Rough figures, taken from calculations and perturbed at random.

The GB segregation energy E_seg per defect for Ir Σ27(115) GB (form 2) + H_Ir (tight site), according to approximate HSE06 (Ansatz, on a learned potential's structure, mesh ang: 32), is about -0.22 eV.
This section concerns Si vacancy in α-quartz SiO2 (P3221) (remark: the host may rearrange around v_Si(-2); v_Si(-3) may not be converged), whose (2-/3-) triple acceptor level above the valence band in approximate HSE06 is 5.07 eV.
The approximate r2SCAN result for the lowest energy found at a separation of 4.24 Å relative to the nearest-neighbor pair (charge state -2) of the (C_O + Sn_Hf) complex in baddeleyite-type hafnium oxide is 0.84 eV.
In the case of the interface of Si on Si0.75Ge0.25(001) (remark: the alloy is an ordered stand-in), the barrier height for holes going from Si to Si0.75Ge0.25 from approximate r2SCAN is about -0.14 eV.
Based on approximate HSE06 with spin–orbit coupling, the energy change on segregation from the bulk for C_Si at the a-Ti0.62(Si,Ge)0.38/Si0.5Ge0.5 contact (sample 1, plane 3, site 2, neighbours: 2 Ge, 2 Si) is estimated at -0.44 eV.
[approximate HSE06] The metastable (3+/2+) triple donor level above the valence band for the (Hf_Zr + N_O) complex in monoclinic zirconia (P21/c, No. 14) is about 1.65 eV.
Approximate r2SCAN (Ansatz, on VASP's structure, k points: 4) predicts the energy change on segregation from the bulk for the B-on-Si defect in atomic layer 3 (site 1, next to 4 Si atoms) of the Si/amorphous Ti0.50Si0.50 junction, sample 26 to be about -0.59 eV.
If approximate r2SCAN is used for the (Mg_Hf + Sr_Hf) complex in HfZrO4 (HZO) (Pc, No. 7, ordered alloy) (remark: the host may rearrange around Mg_Hf–Sr_Hf(-2)), the resulting metastable (1-/2-) double acceptor level above the valence band is about 0.52 eV.
Q: What is the approximate HSE06 (0 0 1) in-plane migration barrier for diffusion of interstitial K in bulk 2H-tungsten disulfide (charge state +1) (remark: r2SCAN's barrier changed by -0.36 eV from the smaller supercell to the larger, so it may not be converged in the cell's size)? A: 1.49 eV.
Property: (0/1-) acceptor level above the valence band; system: Mg on Hf's site next to Sc on Hf's site in HfO2 (Pca21); approximate HSE06 value: about 0.71 eV.
The value we adopt for the approximate HSE06 (1+/1-) transition level below the conduction band of C on Ge's site next to interstitial Li in diamond-cubic Ge (Fd-3m) (remark: the host may rearrange around C_Ge–Li_i(-1); at or just beyond a band edge in HSE06) is about 0.05 eV.
